# Approximate values from a learned model for known or invented materials (not simulated directly)

LaTiIr2Al (I-4m2) by ML-r²SCAN -> reflectance (650 nm) 49 %
YGa4AuSn2 (R-3m) by ML-r²SCAN -> reflectance (650 nm) 67 %
NbO (P63/mmc) by ML-r²SCAN -> reflectance (650 nm) 59 %
BaB2C2 (P4/mbm) by ML-r²SCAN -> reflectance (650 nm) 28 %